Predictions of a model fitted to DFT for possibly hypothetical materials.

We ran ML-r²SCAN+rVV10 on Ca3Ga7AgTe2S12 (I4/mcm) (at 300 K) and found that its cutoff frequency for 50% of the phonon heat transport is 35.5 cm⁻¹.

We ran ML-r2SCAN meta-GGA on Cu3Zn4Ti3Si2 (I212121) and found that its D(EF) is 0.452 per eV per atom.

When Sc3Li4Si3O12Cl (P21/c) (at 300 K) is calculated with ML-r2SCAN meta-GGA, the isochoric volumetric heat capacity is 2.50 MJ/(m³ K).

We ran ML-r2SCAN meta-GGA on Hf6NSe2 (C2/m) and found that its vl is 4.43 km/s.

We ran ML-r2SCAN meta-GGA on MnBe3Te2Pd10Rh12 (P3m1) and found that its reflectivity at 650 nm is 67.8 %.

We ran ML-r2SCAN meta-GGA on MnO3 (manganese(VI) oxide) (I4/mmm) and found that its Poisson's ratio (μ) is 0.277.

We ran ML-HSE06 hybrid DFT on the point defect Ni_Mg in CdZn3MnMgSe6 (P-1) (remark: further charges may be stable) and found that its donor ionization energy (+/0) is 2.17 eV.

When Ba(110) on Ti-ended PbTiO3(100) (tetragonal perovskite structure) is calculated with ML-r²SCAN+rVV10, the interfacial spacing d is 1.86 Å.